Calculated results with some random noise added

## ZrSiO4 (I41/amd), V_O defect immediately neighbouring an empty Zr lattice site
approximate HSE06 results
transition level above valence band (0/-2): 2.39 eV

## Ge-I, Bi_Ge-C_Ge complex
approximate HSE06 results
position of the 0/-1 level above the VBM: 1.18 eV

## α-quartz SiO2, C on the O site paired with an extra, interstitial Li atom
approximate HSE06 results
remark: the host may rearrange around C_O–Li_i(+3); C_O–Li_i(+3) may not be converged; C_O–Li_i(+1) is lower with its parts further apart
transition level above valence band (+3/+1): 1.03 eV

## 4H-SiC (P63mc), 1NN complex of F at a site normally held by C with substitutional P on the C site
approximate HSE06 results
ε(+1/0) referenced to the valence band edge: 2.61 eV